Surrogate-model predictions

At the surrogate r2SCAN+rVV10 level, the CsCl-type YbPd (111)/orthorhombic RuB2 (001) interface shows a work of separation W_sep of 3.1 J/m^2.
At the surrogate r2SCAN+rVV10 level, the orthorhombic ScGe (001)/monoclinic As2Te3 (001) interface (remark: this method failed a lab check: work of separation) shows a work of separation W_sep of 1.1 J/m^2.
At the surrogate r2SCAN+rVV10 level, R3m MoS2(0001) on P31c Si3N4(10-10) shows a work of separation W_sep of 0.7 J/m^2.
At the surrogate r2SCAN+rVV10 level, the hexagonal Hf (0001)/tetragonal Ca3BN3 (110) interface (remark: this method failed a lab check: work of separation) shows a work of separation W_sep of 2.05 J/m^2.
According to surrogate r2SCAN+rVV10, the pyrite-type CuS2 (110)/tetragonal LaCuOSe (102) interface (remark: this method failed a lab check: work of separation) has a work of separation W_sep of 0.74 J/m^2.
At the surrogate r2SCAN+rVV10 level, the hexagonal BaAg5 (10-10)/chalcopyrite AgGaTe2 (110) interface (remark: this method failed a lab check: work of separation) shows a work of separation W_sep of 1.41 J/m^2.
At the surrogate r2SCAN+rVV10 level, Ca (111) on a NaF (110) substrate (remark: this method failed a lab check: a work of adhesion's change between two substrates) shows a work of separation W_sep of 0.73 J/m^2.
According to surrogate r2SCAN+rVV10, Fm-3m NbN(100) on P63/mmc Er(0001) has a work of separation W_sep of 2.97 J/m^2.